Estimated by a model fitted to DFT

compound & theory & remark & work of separation [J m⁻²] \\
\hline
Na(111) with a WSi$_2$(110) overlayer & ML-r²SCAN+rVV10 & - & 1.36 \\
Pr$_2$O$_2$S(0001) with a β-W(111) overlayer & ML-r²SCAN+rVV10 & this method failed a lab check: work of separation & 2.61 \\
AgGaS$_2$(103) with a WC(11-20) overlayer & ML-r²SCAN+rVV10 & this method failed a lab check: work of separation & 2.6 \\
C2/m Ga2O3(100) on R-3m KNdS2(10-14) & ML-r²SCAN+rVV10 & - & 0.52 \\
SrCaSi(001) with a WS$_2$(0001) overlayer & ML-r²SCAN+rVV10 & - & 0.75 \\
RbNdO$_2$(0001) with a Nb$_3$Sn(100) overlayer & ML-r²SCAN+rVV10 & this method failed a lab check: work of separation & 0.53 \\
TaB$_2$(0001) with a BaPd(010) overlayer & ML-r²SCAN+rVV10 & - & 1.87 \\
Cr(100) with a NiAs(10-11) overlayer & ML-r²SCAN+rVV10 & - & 3.46 \\
Cmc21 BaZnF4(010) on R-3m RbSmS2(10-14) & ML-r²SCAN+rVV10 & - & 0.62 \\
Nb$_3$Sn(111) with a Ca(100) overlayer & ML-r²SCAN+rVV10 & - & 1.95 \\
Pm-3m RuAl(110) on P-3m1 SiTe2(10-10) & ML-r²SCAN+rVV10 & - & 2.23 \\
NiF$_2$(100) with a NdPt$_2$(110) overlayer & ML-r²SCAN+rVV10 & this method failed a lab check: work of separation & 1.62 \\
Li$_3$PO$_4$(101) with a PtGeSe(010) overlayer & ML-r²SCAN+rVV10 & - & 0.32 \\
cubic PbTiO$_3$(110) with a Mo$_2$N(001) overlayer & ML-r²SCAN+rVV10 & this method failed a lab check: work of separation & 1.99 \\
Ca(111) with a Ta$_3$B$_2$(100) overlayer & ML-r²SCAN+rVV10 & - & 2.28 \\
wurtzite CuI(10-10) with a CaAgP(10-10) overlayer & ML-r²SCAN+rVV10 & - & 1.25 \\
TiSi$_2$(010) (Cmcm) with a Ti$_6$O(0001) overlayer & ML-r²SCAN+rVV10 & - & 5.01 \\
RbLaO$_2$(0001) with a MoP$_2$(111) overlayer & ML-r²SCAN+rVV10 & this method failed a lab check: work of separation & 0.39 \\
Fm-3m Cu(110) on P-4m2 AlInP2(100) [zincblende (110)] & ML-r²SCAN+rVV10 & this method failed a lab check: work of separation & 1.84 \\
KTaO$_3$(110) with a Nb$_3$Se$_4$(10-10) overlayer & ML-r²SCAN+rVV10 & this method failed a lab check: work of separation & 1.39 \\
BaNiF$_6$(10-10) with a Ba$_3$SiO$_5$(001) overlayer & ML-r²SCAN+rVV10 & - & 1.13 \\
MnTe(10-12) with a Cu(110) overlayer & ML-r²SCAN+rVV10 & this method failed a lab check: work of separation & 1.47 \\
interface between La(111) and NaF(001) & ML-r²SCAN+rVV10 & this method failed a lab check: a work of adhesion's change between two substrates & 0.5 \\
cubic TaN(100) with a Nb$_6$C$_5$(11-1) overlayer & ML-r²SCAN+rVV10 & - & 3.43 \\
Pm-3m SrZrO3(100) on F-43m CdS(100) & ML-r²SCAN+rVV10 & - & 1.18 \\
P6/mmm TiB2(10-11) on P2/c ZnWO4(110) & ML-r²SCAN+rVV10 & this method failed a lab check: work of separation & 1.95 \\
interface between CuPd(110) and Ta$_2$O$_5$(110) & ML-r²SCAN+rVV10 & this method failed a lab check: a work of adhesion's change between two substrates & 1.21 \\
F-43m ScPtSb(110) on P42/mnm MgF2(100) & ML-r²SCAN+rVV10 & - & 0.56 \\
Ti$_3$Al(0001) with a ZrSi(001) overlayer & ML-r²SCAN+rVV10 & - & 3.56 \\
I41/amd TbAsO4(110) on P63mc GaN(10-10) & ML-r²SCAN+rVV10 & - & 1.12 \\
Fm-3m Rh(111) on P21/c MoO2(10-1) & ML-r²SCAN+rVV10 & - & 2.32 \\
LiPb(10-11) with a NbGa$_3$(101) overlayer & ML-r²SCAN+rVV10 & - & 1.83 \\